Within ML-r2SCAN, LiRhO2 (space group R-3m) (at 300 K) is found to have a C_v-weighted anharmonic phonon linewidth as % of frequency of 5.2.
NaErSe2 (space group No. 2) (at 300 K) was studied in ML-r2SCAN, where its C_v-weighted anharmonic phonon linewidth as % of frequency equals 2.0.
Within ML-r2SCAN, CaSb2O6 (space group No. 162) (at 300 K) is found to have a C_v-weighted anharmonic phonon linewidth as % of frequency of 0.9.
Within ML-r2SCAN, Sr2InSbO6 (space group No. 146) (at 300 K) is found to have a C_v-weighted anharmonic phonon linewidth as % of frequency of 3.4.
AlY2O5 (space group No. 18) (at 300 K) was studied in ML-r2SCAN+U, where its C_v-weighted anharmonic phonon linewidth as % of frequency equals 2.1.
Within ML-r2SCAN, Na2Pu3OF12 (space group No. 166) (at 300 K) is found to have a C_v-weighted anharmonic phonon linewidth as % of frequency of 5.1.
Cs5Ca10Br2Cl2F21 (space group No. 26) (at 300 K) was studied in ML-r2SCAN, where its C_v-weighted anharmonic phonon linewidth as % of frequency equals 5.3.
Within ML-r2SCAN, CoSr2F8 (space group No. 12) (at 300 K) is found to have a C_v-weighted anharmonic phonon linewidth as % of frequency of 5.1.
SnPd2S6 (space group C2/m) (at 300 K) was studied in ML-r2SCAN+rVV10, where its C_v-weighted anharmonic phonon linewidth as % of frequency equals 0.6.
Sc3AlO7 (space group No. 2) (at 300 K) was studied in ML-r2SCAN, where its C_v-weighted anharmonic phonon linewidth as % of frequency equals 2.1.
Ca3Fe2O6 (space group No. 139) (at 300 K) was studied in ML-r2SCAN+U, where its C_v-weighted anharmonic phonon linewidth as % of frequency equals 5.4.
Within ML-r2SCAN, Bi(N3)3 (space group No. 2) (at 300 K) is found to have a C_v-weighted anharmonic phonon linewidth as % of frequency of 7.8.
Ca3ZrBeN4 (space group Pmma) (at 300 K) was studied in ML-r2SCAN, where its C_v-weighted anharmonic phonon linewidth as % of frequency equals 2.0.
Tl2BiScS4 (space group No. 10) (at 300 K) was studied in ML-r2SCAN+rVV10, where its C_v-weighted anharmonic phonon linewidth as % of frequency equals 6.0.
Within ML-r2SCAN+rVV10, LiErSiS4 (space group No. 19) (at 300 K) is found to have a C_v-weighted anharmonic phonon linewidth as % of frequency of 2.8.
Within ML-r2SCAN+rVV10, AgLaSiS4 (space group No. 4) (at 300 K) is found to have a C_v-weighted anharmonic phonon linewidth as % of frequency of 4.9.
Mg4SrO5 (space group No. 12) (at 300 K) was studied in ML-r2SCAN+U, where its C_v-weighted anharmonic phonon linewidth as % of frequency equals 3.9.
Ba2Zn(PO3)2S2 (space group Pnnm) (at 300 K) was studied in ML-r2SCAN+U, where its C_v-weighted anharmonic phonon linewidth as % of frequency equals 3.4.
LuSb3Mo3WO14 (space group No. 60) (at 300 K) was studied in ML-r2SCAN+U, where its C_v-weighted anharmonic phonon linewidth as % of frequency equals 2.1.
Within ML-r2SCAN, YIn(BO3)2 (space group No. 148) (at 300 K) is found to have a C_v-weighted anharmonic phonon linewidth as % of frequency of 1.4.
Within ML-r2SCAN, Sr2AuF6 (space group No. 64) (at 300 K) is found to have a C_v-weighted anharmonic phonon linewidth as % of frequency of 3.7.
Mn2GaTaO6 (space group No. 146) (at 300 K) was studied in ML-r2SCAN+U, where its C_v-weighted anharmonic phonon linewidth as % of frequency equals 3.3.
Within ML-r2SCAN+rVV10, Ba2SnO3F2 (space group No. 62) (at 300 K) is found to have a C_v-weighted anharmonic phonon linewidth as % of frequency of 4.1.
SrZnOSe (space group No. 186) (at 300 K) was studied in ML-r2SCAN, where its C_v-weighted anharmonic phonon linewidth as % of frequency equals 1.5.